Calculated results with some random noise added

Task: estimate the approximate HSE06 result for Sc on Hf's site next to Sc on Hf's site in monoclinic HfO2 (P21/c).
Answer: binding energy of the complex (> 0 is attractive) for Fermi energy at mid-gap -0.14 eV

Q: What does approximate HSE06 give for the C-C pair (C_i–C_Si) in 4H-CSi?
A: The binding energy of the complex (> 0 is attractive) for (C_Si–C_i) (q = 0) from C_Si (q = 0) + C_i (q = 0) is 3.56 eV.